These calculated values have been blurred a little, so none is exact.

The table lists the approximate r2SCAN lowest calculated energy vs. the NN pair (charge 0, separation 3.23 Å) for the (V(O) + V(Zn)) complex in zincite (zinc oxide) as about 1.12 eV.
Entry for the (F(O) + F(O)) complex in rutile germanium dioxide (P42/mnm, tetragonal): approximate r2SCAN lowest calculated energy vs. the NN pair (charge +2, separation 3.76 Å) = about 0.27 eV.
Property: lowest calculated energy vs. the NN pair (charge +3, separation 4.78 Å); system: Ti on In's site next to a vacancy of O in bixbyite In2O3 (Ia-3); approximate r2SCAN value: about 0.16 eV.
System: the (P(Te) + P(Te)) complex in zinc telluride (F-43m, cubic); functional: approximate r2SCAN; lowest calculated energy vs. the NN pair (charge -2, separation 6.11 Å): -0.20 eV.
With approximate r2SCAN, the lowest calculated energy vs. the NN pair (charge -1, separation 4.5 Å) for the (As(N) + C(N)) complex in α-gallium nitride is about 0.0 eV.
Result for the (Zn(Ga) + Zn(Ga)) complex in zinc blende gallium antimonide (F-43m, cubic), approximate r2SCAN level, lowest calculated energy vs. the NN pair (charge -2, separation 6.13 Å): -0.09 eV.
